ML-DFT-r2SCAN gives K4BiMo2ClO9 in C2/m a heat of formation of -2.11 eV atom⁻¹. ML-DFT-r2SCAN predicts that the Co_Cu + Cu_Co antisite pair in Rh4CuCoS8 in No. 216 (charge: 0) has a defect formation energy E_form of a closely spaced antisite pair of 0.23 eV. ML-DFT-HSE06 gives V vacancy in ScVO4 in P2/c (remark: further charges may be stable) a (−1/0) acceptor level above the valence band of 1.69 eV. ML-DFT-r2SCAN gives Zr3Te4 in No. 164 a heat of formation of -0.98 eV atom⁻¹. ML-DFT-HSE06 gives a v_F center in GaMgF5 in No. 20 (remark: further charges may be stable) a (−1/0) acceptor level above the valence band of 6.52 eV. ML-r2SCAN+rVV10 predicts that non-crystalline silicon-nitrogen-hydrogen (38 at.% Si, 11 at.% N and 51 at.% H, 2.088 g/cc) (remark: a learned potential made the glass) has a formation energy E_f of -0.08 eV atom⁻¹. ML-DFT-r2SCAN predicts that a-Fe0.46Co0.28Si0.15Ti0.11 (remark: a learned potential made the glass) has a formation energy E_f of -0.12 eV atom⁻¹. ML-r2SCAN with HSE06 band edges gives the interface between Hf3Rh5 and AlGaN2(0001) (remark: this method failed a lab check) an n-type SBH of 1.68 eV. ML-DFT-HSE06 predicts that interstitial H in Ag3SbSe2S2 in C2 (remark: further charges may be stable) has a (0/+1) donor level above the valence band of 0.98 eV. ML-DFT-r2SCAN gives Ag and Rh on each other's sites in AgRhO2 in Pna21 (charge: 0) a defect formation energy E_form of a closely spaced antisite pair of 1.59 eV. ML-r2SCAN+U, with HSE06's ε∞ predicts that Cr4Si5GeO18 in P-1 has a static dielectric constant κ of 7.2. ML-DFT-r2SCAN gives Pb2(AsO4)Cl in P21/c a predicted E_g of 3.72 eV. ML-DFT-r2SCAN predicts that (Nb,Tb)O_x-inserted amorphous SiO2/HfO2 (inserted cations: 50% Nb, 50% Tb) (remark: a learned potential made the glass; this method failed a lab check; the HfO2 is largely crystalline) has a threshold voltage shift of -0.189 V. an ML model of the study of adsorption in HSE06 (starting from r2SCAN+rVV10's structures) predicts that the (100) face of CaPt6Sc12 in No. 204 has a ΔE_S* (HSE06) of -3.85 eV. ML-DFT-r2SCAN gives AgYS2O6 in No. 62 a heat of formation of -1.86 eV atom⁻¹. ML-DFT-r2SCAN gives LiY16Sn31 in Fmm2 a predicted E_g of 0.00 eV. ML-r2SCAN+rVV10 with HSE06 band edges gives 1L PdSe2/TiC(100) (remark: this method failed a lab check) an n-type SBH of 0.93 eV. ML-DFT-r2SCAN predicts that the (121) face of AlReTa in No. 74 has a surface formation energy of 2.71 J/m2. ML-r2SCAN+rVV10 with HSE06 band edges gives Im-3m W(100) on F-43m InSb(100) (remark: this method failed a lab check) an n-type SBH of -0.07 eV. ML-r2SCAN+rVV10 with HSE06 band edges predicts that a cubic Mg2Ge(111)/rhombohedral CdCl2(0001) stack has a hole barrier from the film into the substrate of 4.85 eV. ML-r2SCAN on a learned potential's paths gives O vacancy migration in SnHf7O16 in No. 1 (ion charge: -2, path: the easiest) a migration energy barrier of 0.76 eV. ML-DFT-r2SCAN gives the a-HfO2/Pt3Au interface (remark: a learned potential made the glass; this method failed a lab check) a gate electrode EWF of 5.08 eV. ML-DFT-r2SCAN predicts that Ag3Hf3Sr2K3S15 in No. 158 has a predicted E_g of 0.57 eV. ML-r2SCANh predicts that Ta2BaN4 in No. 40 has a predicted E_g of 2.80 eV. ML-r2SCAN+rVV10 with HSE06 band edges predicts that the cubic HfC(100)/orthorhombic BiVO4(010) interface (remark: this method failed a lab check) has an n-type SBH of 0.38 eV. ML-DFT-HSE06 predicts that RuHCl4 in No. 9 has a predicted E_g of 1.73 eV. ML-r2SCAN+rVV10 gives monolayer phosphorene on IrO2(110) an unrelaxed work of separation W_sep of 2.65 J/m2. ML-r2SCAN+rVV10 gives monolayer GeS on 1T-TaSe2 an unrelaxed work of separation W_sep of 0.32 J/m2. ML-r2SCAN+U predicts that VMnO3 in No. 63 (for T = 300 K) has an isotopically pure κ_ph of 7.9 W/(m·K). ML-r2SCAN with HSE06's shift predicts that non-crystalline Ge0.54Si0.24Sn0.14Te0.08 (remark: a learned potential made the glass; this method failed a lab check) has a predicted Tauc-plot optical bandgap of 0.45 eV. ML-HSE06 with spin–orbit coupling gives the interface of AlSb0.125As0.875 with Ga0.6875In0.3125Sb (substrate: In0.25Al0.75As0.25Sb0.75(001)) (remark: this method failed a lab check) a hole barrier from the first layer into the second layer of -0.77 eV. ML-r2SCAN+rVV10 with HSE06 band edges gives monolayer TiS3 on Al(100) (remark: this method failed a lab check) an n-type SBH of 0.10 eV.